Surrogate-model predictions

hexagonal BN, Al_B-Ga_B complex | ML-HSE06 (remark: shallow levels aren't counted) | transition level above valence band (0/-2) 4.75 eV
sinoite (Si2N2O), 1NN complex of Zn substituting for Si with As occupying one O site | ML-estimated HSE06 (remark: shallow levels aren't counted) | transition level above valence band (+1/0) 2.05 eV
zinc-blende GaAs, interstitial Mn next to one Si atom in place of a host Ga atom | estimated HSE06 (remark: shallow levels aren't counted) | ε(+1/0) above the valence band maximum 1.27 eV
wurtzite AlN, extra, interstitial cobalt atom beside boron on the aluminum site | ML-predicted HSE06 (remark: shallow levels aren't counted) | 0/-1 thermodynamic level (from VBM) 5.01 eV
SiGe, ordered as zinc blende (the real alloy is random), complex of Bi substituting for Ge and Bi replacing a Si atom | surrogate HSE06 (remark: shallow levels aren't counted) | location of ε(0/-1) above the valence band edge 1.1 eV
monoclinic HfO2 (P21/c), Sr at a site normally held by Hf and a single Mn interstitial on neighbouring sites | ML-predicted HSE06 (remark: shallow levels aren't counted) | thermodynamic charge transition level (+3/+2) from the valence band 0.97 eV
HfZrO4 (Pc), Ca on Zr's site next to Ti on Hf's site, an ordered alloy | ML-HSE06 (remark: shallow levels aren't counted) | transition level above valence band (0/-2) 1.25 eV
β-Si3N4, nearest-neighbour pair of Ga substituting for N and one Ga atom in place of a host Si atom | surrogate HSE06 (remark: shallow levels aren't counted) | ε(-1/-2) − E_V 4.64 eV